Estimates, from a fitted model

# ML-estimated stiffness coefficient C44 [GPa]; ML-estimated bulk modulus [GPa]
HoNi2P2C, 79, 165
NaTa4IO13, 59, 133
PH3, 1.98, 4.73
NbInS4, 20.4, 45.8
Al0.1In0.9PS4, 21.9, 23.9
Ga2Si3Ni3S12, 22.4, 49.8
Ca3Al1.95Ga0.05Ge3O12, 92, 157
Ni0.38Cu0.62, 87, 157